Estimates, from a fitted model

Columns: ML-estimated band gap [electronvolts]; ML-estimated modulus of elasticity [GPa]; ML-estimated formation enthalpy [eV/at.]
InSb₀.₆₆As₀.₃₄ 0.11, 60, -0.19
La₃GeS₇Ag 2.61, 83, -1.74
Sr₂TeS (Fm3̄m) 3.74, 67, -2.21
Rb0.99Cs0.01YTe2O6 3.64, 49.3, -2.05
Ca₃Al₂Ge₀.₂₄Si₂.₇₆O₁₂ 7.00, 262, -3.40
aluminum lanthanum nitride Al₀.₆La₀.₄N 3.37, 215, -1.66
sodium potassium oxide Na₁.₉₅K₀.₀₅O₂ 3.11, 67, -1.34
Fe₂Hg₉As₃S₁₂Cl₇ 1.99, 32.9, -0.48